ML-DFT-r2SCAN predicts that monoclinic Ba3Zn2Sn2 (space group C2/m) has a bulk modulus B0 of 28.1 GPa.

ML-DFT-r2SCAN gives monoclinic Hf4ZnIn2Ir3 (space group C2/m) a bulk modulus B0 of 148 GPa.

ML-DFT-r2SCAN gives rhombohedral Ca2Ac2Cr3CoSi4B2 (space group R3m) a bulk modulus B0 of 71 GPa.

ML-DFT-r2SCAN predicts that ScAl13N14 (space group P1) has a bulk modulus B0 of 204 GPa.